Ca2Si3Ag4As3Pt19 [Fm-3m] was studied in ML-DFT (r2SCAN), where its solar absorptance at zero transmittance equals 39.9 %.

Within ML-DFT (r2SCAN), Ti4Al3SnAsC4 [P-6m2, no. 187] is found to have a solar absorptance at zero transmittance of 45.5 %.

Within ML-DFT (r2SCAN), YNiSc2 [P4/mmm, no. 123] is found to have a solar absorptance at zero transmittance of 43.6 %.

SrTaCu2As3 [R3m, no. 160] was studied in ML-DFT (r2SCAN), where its solar absorptance at zero transmittance equals 58.1 %.